A machine-learned model estimated all of the following values to approximate the stated functional; they are not calculations or measurements. Some random noise has been added.

Within the ML-r2SCAN approximation, the segregation energy (negative when the best interface site is more stable than a site inside the semiconductor) for the Zr/Si(111) interface with the Mo_i defect (remark: an idealized interface) takes the value about -3.07 eV.
If ML-HSE06 is used for a single Pt atom replacing Ti and the Re_Ti substitutional defect side by side in rutile TiO2, the resulting binding energy (separated minus paired, all defects neutral) is 0.7 eV.
With ML-HSE06, the pair binding energy (neutral charge states, negative if unbound) for a single Hf adatom immediately neighbouring a single Mo vacancy in monolayer MoTe2 is about 4.35 eV.
The ML-HSE06 prediction for the defect-defect binding energy of the nearest-neighbour configuration of the Cl-on-S substitution and one Te atom in place of a host S atom in monolayer WS2 (remark: all defects neutral) is 0.6 eV.
For reference, the ML-HSE06 pair stabilization energy (energy saved by combining two neutral defects into a neutral complex) for the nearest-neighbour configuration of Ca on the Ge sublattice and a single Ba atom replacing Si in SiGe, ordered as zinc blende (the real alloy is random) is about 2.78 eV.
With exchange and correlation described by ML-HSE06, the neutral-pair binding energy (positive when the pair is more stable than its separate neutral parts) for the F-on-O substitution with Nb at a site normally held by Ge as its nearest neighbour in rutile GeO2 is 0.8 eV.
Modelling a single Ru interstitial at the boundary between Si3Ge(001) and a film of amorphous Ta0.8B0.2O2.3 (remark: an idealized interface; a learned potential made the glass) with ML-r2SCAN, one finds that the minimum segregation energy (interface minus semiconductor interior, at the most favourable site) is about -0.96 eV.
The ML-r2SCAN energy of segregation (dopant at the optimal interface site minus dopant in the semiconductor) for an interface between Ti and Si(110) containing As on a host lattice site (remark: an idealized interface) is about -1.1 eV.
The relaxed work of adhesion that ML-r2SCAN assigns to Sb(0001) bonded to Sc2O3(110) (bixbyite structure) with 7.3e14 C atoms per square centimetre in between (remark: not checked against measurements) is 0.1 J/m2.
